amorphous Si51Sr31Mg18 oxide | an ML model of a learned potential | dens. 3.22 g cm⁻³